Approximate values: calculated results with some random noise added.

For Be migration by the interstitial mechanism in YF3 (Pnma, orthorhombic, charge +2), the approximate r2SCAN meta-GGA upper bound on the migration barrier (in all three dimensions) is about 1.17 eV.
The segregation energy per defect for the Rh Σ5(210) grain boundary with S at interstitial site 1, according to approximate LDA (VASP, on a learned potential's structure, mesh ang: 32), is about -2.01 eV.
The approximate HSE06 hybrid DFT top of the highest hop in which the guest moves for diffusion of the N(C)-v(C) complex in 4H-SiC (1- charge state) is about 3.4 eV.
The approximate r2SCAN meta-GGA value of the segregation energy (from the interior of Si) for the Ge/Si(001) heterostructure with an interfacial Ge or Si atom replaced by Sn (1.69×10¹⁴ per cm²) is about 0.0 eV.
At the approximate HSE06 hybrid DFT level, the binding energy (positive if they attract) (Fermi level at the conduction band's bottom) for the Cl–Li complex (Cl(O)–Li(Ga)) in β-Ga2O3 (C2/m) is 1.99 eV.
Approximate HSE06 hybrid DFT puts the binding energy (positive if they attract) (between neutral defects) for the Sb–vacancy complex (Sb(Si)–v(Ge)) in zinc-blende Si0.5Ge0.5 (an ordered alloy) (remark: Sb_Si–v_Ge(0) can rearrange into a lower defect; Sb_Si–v_Ge can rearrange into a lower defect; v_Ge(0) can rearrange into a lower defect) at about 2.2 eV.
The short answer is that the approximate r2SCAN+rVV10 with HSE06 band edges hole barrier from the lower sheet into the upper for phosphorene on GaSe (remark: this method failed a lab check: barrier for holes) is -0.61 eV.
Approximate HSE06 hybrid DFT | the Al–Al complex (Al(Mg)–Al(Mg)) in rock-salt MgO (remark: at or just beyond a band edge in HSE06) | transition level above valence band (+2/0) | 7.0 eV
Here the lowest energy found relative to the nearest pair (charge +2, 3.73 Å apart) for F on O's site next to Nb on Hf's site in monoclinic HfO2 (P21/c) is given by approximate r2SCAN meta-GGA as about -0.1 eV.
Going by approximate HSE06 hybrid DFT, the segregation energy (from the interior of Si) for substitutional Tl on Ge or Si sites at the Si0.5Ge0.5/Si(111) interface (1.95×10¹⁴ per cm²) (remark: the alloy is an ordered stand-in) should be -0.25 eV.
Evaluating the binding energy (positive if they attract) (Ge_Ga(+1) + N_O(-1) → Ge_Ga–N_O(0)) for the Ge–N complex (Ge(Ga)–N(O)) in β-Ga2O3 (C2/m) with approximate HSE06 hybrid DFT gives about 1.0 eV.
